Properties predicted by machine learning for possibly hypothetical materials.

Pd in Al at 600 K; ML-r2SCAN meta-GGA; free energy of grain boundary segregation -0.38 eV
ordered Bi2Se1.5S1.5 (R3m); ML-r2SCAN meta-GGA; κ_L (avg., isotopically pure, 300 K, r2SCAN-BTE) 1.73 W/(m K)
ZnO(10-10) with a VNi2Ga overlayer; ML-r2SCAN with HSE06 band edges (remark: this method failed a lab check); φ_Bn -0.18 eV
Ba3Sr3Mg10ScAu6 (Pc); ML-r2SCAN meta-GGA; E_f -0.47 eV atom⁻¹
Hf3Re2Te12Mo (Cmmm); ML-HSE06 hybrid DFT; predicted E_g 0.31 eV
TiSc (Fm-3m); ML-r2SCAN, quasi-harmonic to first order; r²SCAN orientation-averaged coefficient of linear thermal expansion at room temperature 8.9 10⁻⁶/K
NiBa2Sb6 (I4122); ML-r2SCAN+rVV10; bulk modulus B 43.3 GPa
La3RhO7 (C2221); ML-r2SCAN meta-GGA; predicted E_g 0.13 eV
Ca2ZrO3 (C2/m); ML-r2SCAN meta-GGA; bulk modulus B 143 GPa
Na4SiO4 (P-421c); ML-r2SCAN meta-GGA; static dielectric constant ε_0 6.05
YMgPO2N2 (Pnma); ML-HSE06 hybrid DFT; predicted E_g 4.72 eV
glassy 91Ta2O5·9La2O3; ML-r2SCAN with HSE06's shift (remark: a learned potential made the glass; this method failed a lab check); predicted Tauc band gap 4.70 eV
SiO2/HfO2 (amorphous, dipole layer: Sc oxide, cation dose: 10.9×10¹⁴/cm²); ML-r2SCAN meta-GGA (remark: a learned potential made the glass; this method failed a lab check; the HfO2 is largely crystalline); V_t shift -0.118 V
S18H20Ag2O8 (P-1); ML-HSE06 hybrid DFT; predicted E_g 1.26 eV
Y2TiNi3Ge4 (P-4m2); ML-r2SCAN meta-GGA; predicted E_g 0.00 eV
bilayer BiOI; ML-r2SCAN+rVV10 (remark: this method failed a lab check); work of separation W_sep 0.270 J m⁻²